Estimated by a model fitted to DFT

Crystal	Functional	Remark	Interfacial work of separation [J m-2]
Fd-3m LaPt2(100) on top of Fd-3m SrPd2(100)	ML-r2SCAN+rVV10	-	3.4
I4/mmm MoSi2(001) on top of Fd-3m ZrMo2(111)	ML-r2SCAN+rVV10	-	4.8
Fm-3m LaTe(100) on top of P4_2/mnm MgF2(100)	ML-r2SCAN+rVV10	this method failed a lab check: work of separation	0.7
Pm-3m ErMg(111) on top of Fd-3m Ge(111)	ML-r2SCAN+rVV10	this method failed a lab check: work of separation	2.7
P4_2/mnm FeF2(101) on top of P-31m BaSb2O6(11-20)	ML-r2SCAN+rVV10	-	1
Na(110)/Ti-ended Ti2GaC(0001)	ML-r2SCAN+rVV10	this method has passed no lab check, and failed one on pairs that react	1.4
P6_3/mmc Zr2InN(10-10) on top of I4_1/a CaZnF4(112)	ML-r2SCAN+rVV10	this method failed a lab check: work of separation	1.1
Fm-3m MgS(100) on top of I4_1/a CaWO4(001)	ML-r2SCAN+rVV10	-	1.1
P63/mmc CaIn2P2(10-12) on Pm-3m PbTiO3(100)	ML-r2SCAN+rVV10	-	1
P-43m Cu3NbSe4(110) on top of R-3c LaAlO3(10-14)	ML-r2SCAN+rVV10	-	0.9
P4/mmm FeNi(001) on top of P-31m Ta2N(11-2-1)	ML-r2SCAN+rVV10	-	4.3
P6_3/mmc Ti2GaN(0001) on top of Fm-3m Li2S(111)	ML-r2SCAN+rVV10	this method failed a lab check: work of separation	1
Pnma Ir3Si4(100) on top of R-3m PdCoO2(0001)	ML-r2SCAN+rVV10	-	5
I4_1md NbAs(103) on top of C2/m TaSb2(10-1)	ML-r2SCAN+rVV10	-	1